Approximate values: calculated results with some random noise added.

For N substituting for O complexed with Ca substituting for La in rhombohedral lanthanum aluminium oxide, approximate PBE0 gives the (-/2-) level relative to the valence band maximum as 2.6 eV.
This section concerns the Zr vacancy complexed with W substituting for Hf in ordered Hf0.5Zr0.5O2 (No. 7, long-range-ordered alloy) (remark: v_Zr can rearrange into a lower defect; a level of W_Hf–v_Zr may be missing), whose binding energy E_b ((W_{Hf}-V_{Zr})^{3-} formed from W_{Hf}^{+} + V_{Zr}^{4-}, energy released on pairing) in approximate HSE06 is about 1.03 eV.
The predicted conduction band offset (SiC relative to BN) for SiC(110) [F-43m] deposited on cubic BN(110), using approximate r²SCAN+rVV10 with HSE06 band edges, is about -2.8 eV.
The approximate r2SCAN functional places the vacancy formation energy for migration of the Si_{Ir}–V_{Ir} pair in iridium (No. 225, fcc) at about 1.8 eV.
With approximate r2SCAN, the work of separation with slabs frozen at the interface geometry for crystalline Mo3NbC4 on amorphous ZrO2 (remark: a learned potential made the glass) is about 1.66 J/m2.
For the segregation energy from bulk GaN of substitutional Cd on the Al or Ga site at the Al0.25Ga0.75N/GaN(0001) heterointerface (2.85×10¹⁴ atoms/cm²), approximate r2SCAN yields about 0.0 eV.
For reference, the approximate HSE06 + spin-orbit coupling conduction band offset (Cd0.5625Mg0.4375S0.9375Te0.0625 relative to MgS0.1875Se0.8125) for MgSe0.8125S0.1875/Cd0.5625Mg0.4375S0.9375Te0.0625, strained to InP (001) is about -0.92 eV.
Approximate HSE06 puts the migration barrier in all three dimensions for W migration by the interstitial mechanism in Si (Fd-3m, diamond-cubic, charge +1, unpaired electrons: 1) (remark: If the spin changes on the way, to 3 unpaired electrons, the barrier in r2SCAN could be as low as 2.05 eV; If the spin changes on the way, to 3 unpaired electrons, the barrier in HSE06 could be as low as 1.92 eV) at 1.9 eV.
The predicted migration energy along [0 0 1] for Ti migration by the interstitial mechanism in HfO2 (Pca21, polar orthorhombic, charge +2, unpaired electrons: 2) (remark: r2SCAN's barrier changed by +0.40 eV from the smaller supercell to the larger, so it may not be converged in the cell's size; If the spin changes on the way, to 0 unpaired electrons, the barrier in r2SCAN could be as low as 2.57 eV), using approximate HSE06, is about 3.13 eV.
Next is tetragonal Ga2Te5(100) deposited on orthorhombic Bi2O2S(021), where approximate r²SCAN+rVV10 with HSE06 band edges puts the conduction band offset (Ga2Te5 relative to Bi2O2S) at -0.06 eV.
Within the approximate r2SCAN approximation, the segregation energy from bulk Si0.5Ge0.5 for Na as an interstitial at the interface of Si0.5Ge0.5 on Si(001) (0.84×10¹⁴ per cm²) (remark: the alloy is an ordered stand-in) takes the value 0.0 eV.
We report the approximate HSE06 barrier to migration along the (0 0 1) plane for Zr_{i} migration in carborundum (No. 186, 4H, +4 charge state) as about 1.9 eV.
Within approximate r2SCAN, the work of separation with slabs frozen at the interface geometry for crystalline Pt3Ti/a-HfSiO4, with 4.5 O/nm² at the interface (remark: a learned potential made the glass) comes to 2.33 J/m2.
Note that the approximate HSE06 binding energy E_b (neutral pair from neutral constituents, energy released on pairing) for substitutional Ga complexed with substitutional Ga in diamond-cubic germanium (No. 227) (remark: Ga_Ge–Ga_Ge(0) may not be converged) is -0.80 eV.
Checked the approximate HSE06 + spin-orbit coupling energy of segregation from the bulk for substitutional B on Si site 1 of plane 3, with 4 Si nearest neighbors, in wide sample 1 of an amorphous Ti0.50Si0.50 contact to Si and got about -0.9 eV.
In approximate r2SCAN, the metastable (-/2-) level relative to the valence band maximum associated with the Al vacancy complexed with F substituting for O in rhombohedral lanthanum aluminium oxide is about 0.22 eV.
At the approximate r²SCAN+rVV10 with HSE06 band edges level, the conduction band offset (SiO2 relative to Bi2Se3) for SiO2(110) [I-42d] deposited on rhombohedral Bi2Se3(0001) is 3.89 eV.
